# A fitted model's guesses for possibly hypothetical materials (not calculations)

ML-r2SCAN+rVV10 run on a-Al₀.₆₂Ti₀.₃₄Ba₀.₀₄O₁.₆₅ (remark: a learned potential made the glass) finished: energy of formation ΔEf = -3.3 eV atom⁻¹
ML-DFT (r2SCAN) run on amorphous La53As47 oxide (remark: a learned potential made the glass) finished: per-atom formation energy = -2.9 eV atom⁻¹
ML-DFT (r2SCAN) run on Ba₆AgIn₂N (P2₁/c, monoclinic), neutral vacancy on the N sublattice, nitrogen-rich environment finished: ΔEf = 1.7 eV
ML-r2SCAN+rVV10 run on amorphous hafnium lutetium oxynitride (Hf₀.₈₈Lu₀.₁₂O₁.₀₁₁N₀.₆₁₉) (remark: a learned potential made the glass) finished: density = 10.0 g cm⁻³
ML-r2SCAN with HSE06's shift run on a-Zr₀.₄₄Si₀.₃₃Ca₀.₁₆B₀.₀₇O₁.₈₁ (remark: a learned potential made the glass; this method failed a lab check) finished: predicted Tauc band gap = 5.5 eV
ML-DFT (r2SCAN) run on Ca₂Mg₂ZnAgF₁₅ (111) surface (Pmmn, orthorhombic) finished: VBM depth below vacuum = 8.5 eV
an ML model of a dielectric-dependent hybrid + spin-orbit coupling run on junction between β-Al₀.₅In₀.₂₅Ga₁.₂₅O₃ and β-Al₁.₂₅In₀.₂₅Ga₀.₅O₃, pseudomorphic on β-Al₁.₂₅Ga₀.₇₅O₃(010) (remark: this method failed a lab check) finished: Ev(β-Al₀.₅In₀.₂₅Ga₁.₂₅O₃) - Ev(β-Al₁.₂₅In₀.₂₅Ga₀.₅O₃) = 0.3 eV
ML-DFT (r2SCAN) run on calcium metasilicate (CaSiO₃) (C2/m, monoclinic), neutral vacancy on the Si sublattice, silicon-rich environment finished: ΔEf = 12.6 eV
ML-DFT (r2SCAN) run on Mg4ZrTi5O16 (P1) finished: predicted energy band gap = 3.6 eV
ML-hybrid DFT (HSE06) run on Ca₂SnS₄ (110) surface (Pbam, orthorhombic), from the bulk band edges finished: VBM depth below vacuum = 5.5 eV
ML-r2SCAN+rVV10 run on Ti-terminated 312 MAX-structured Ti₃AlC₂(0001) with a CuPd(110) overlayer (remark: this method failed a lab check) finished: separation work = 4.9 J m-2
ML-r2SCAN+rVV10 run on CoGa(110) [Pm-3m]/Ge₂Sb₂Te₅(0001) [P-3m1] (remark: this method failed a lab check) finished: ideal work of separation (W_sep) = 1.0 J m-2
ML-hybrid DFT (HSE06) run on Y6CoBr10 (P-1) finished: predicted energy band gap = 0.8 eV
ML-r2SCAN+rVV10 run on Mo(110) [Im-3m]/InP(110) [F-43m] (remark: this method failed a lab check) finished: ideal work of separation (W_sep) = 2.8 J m-2
ML-r2SCAN+rVV10 run on amorphous Ge46Al34Cr11Bi9 oxide (remark: a learned potential made the glass) finished: energy of formation ΔEf = -2.3 eV atom⁻¹
ML-r2SCAN+rVV10 run on Cs₆AgCl₅ (C2/m, monoclinic) finished: electron effective mass m* = 1.4 mₑ
ML-r2SCAN+rVV10 run on Mn₃Ga(112) [I4/mmm]/AlN(10-10) [P6₃mc] (remark: this method failed a lab check) finished: ideal work of separation (W_sep) = 2.1 J m-2
ML-r2SCAN+rVV10 run on Cs₃YUSnSe₆ (P2₁2₁2₁, orthorhombic) finished: predicted energy band gap = 0.7 eV
ML-r2SCAN+rVV10 run on RuC₁₀N₂H₁₀Cl₄ (C2/m, monoclinic) finished: hole eff. mass = 11 mₑ
ML-r2SCAN+rVV10 run on P6/mmm SrAg5(10-10) on P21/c Co2Al9(001) (remark: this method failed a lab check) finished: ideal work of separation (W_sep) = 2.2 J m-2
ML-r2SCAN+U run on ZnFe₂(AsO₃)₂(OH)₂ (C2/m, monoclinic) finished: modulus of rigidity = 28 GPa
ML-r2SCAN+rVV10 with HSE06 band edges run on graphite contact to ML SnO (remark: this method failed a lab check) finished: n-SBH = 2.4 eV
ML-DFT (r2SCAN) run on GdTiSbSe₆ (C2, monoclinic) finished: modulus of rigidity = 15 GPa
ML-r2SCAN+rVV10 with HSE06 band edges run on Cu3Au(111) on LaScO3(100) (orthorhombic perovskite structure) finished: n-SBH = 2.6 eV